These calculated values have been blurred a little, so none is exact

approximate HSE06 gives Sn substituting for Ge next to a missing Ge atom in zinc-blende SiGe [F-43m] (an ordered alloy) (remark: Sn_Ge–v_Ge(-2) can rearrange into a lower defect; Sn_Ge(0) can rearrange into a lower defect; v_Ge(-2) can rearrange into a lower defect) an association energy for Sn_Ge(0) + v_Ge(-2) → Sn_Ge–v_Ge(-2) of 0.3 eV.

approximate HSE06 gives Ag at a Zn site next to F at an O site in wurtzite ZnO a binding energy (positive if they attract) (Ag_Zn(0) + F_O(+1) → Ag_Zn–F_O(+1)) of 0.51 eV.

approximate HSE06 predicts that a nearest-neighbor pair of Y at a Zr site and a N atom occupying an O site in Hf0.5Zr0.5O2 in hafnia's polar orthorhombic form, with Hf and Zr in alternate (001) planes has a binding energy (positive if they attract) (N_O(+2) + Y_Zr(-1) → N_O–Y_Zr(+1)) of 0.29 eV.

approximate HSE06 gives one H atom in an interstitial position immediately neighbouring Al on the Hf sublattice in baddeleyite-type HfO2 a binding energy (positive if they attract) (between neutral defects) of 5.4 eV.